Surrogate-model predictions

Pnnm RuP2(010) on P-3m1 Ba3MgNb2O9(0001) by estimated r2SCAN+rVV10 → separation work 0.64 J/m²
TiAlN2(110) [rock salt (100)]/YGa2(11-20) junction by estimated r2SCAN+rVV10 → separation work 1.31 J/m²
Pm-3m RuAl(100) on Cmcm ScGe(001) by estimated r2SCAN+rVV10 → separation work 4.7 J/m²
bcc W(110)/tetragonal YSi2(001) junction by estimated r2SCAN+rVV10 → separation work 3.94 J/m²